scandium sulfide Sc3S4 (#139) | ML-r2SCAN | reflectivity for light of wavelength 550 nm: 23 %
titanium copper telluride TiCuTe4 (#10) | ML-r²SCAN+rVV10 | reflectivity for light of wavelength 550 nm: 41 %
Pm-Pd-Tl compound PmPd2Tl (#225) | ML-r2SCAN | reflectivity for light of wavelength 550 nm: 41 %
Co-Sc compound CoSc3 (#65) | ML-r2SCAN | reflectivity for light of wavelength 550 nm: 50 %
Ti3NbNi4 (Pmmm) | ML-r2SCAN | reflectivity for light of wavelength 550 nm: 45 %
Pd-Au-Ga compound PdAu5Ga4 (#2) | ML-r2SCAN | reflectivity for light of wavelength 550 nm: 68 %
Ca2Pt2Zn (C2/c) | ML-r2SCAN | reflectivity for light of wavelength 550 nm: 47 %
Ni-Pd-Pt compound NiPd4Pt (#221) | ML-r2SCAN | reflectivity for light of wavelength 550 nm: 71 %
Y3TiV2Rh12C12 (#123) | ML-r2SCAN | reflectivity for light of wavelength 550 nm: 51 %
Ce4PdSe2S (#10) | ML-r²SCAN+rVV10 | reflectivity for light of wavelength 550 nm: 31 %
Sr-Ag-Au compound SrAg4Au4 (#139) | ML-r2SCAN | reflectivity for light of wavelength 550 nm: 72 %
Pt3Zn5 (Cmmm) | ML-r2SCAN | reflectivity for light of wavelength 550 nm: 56 %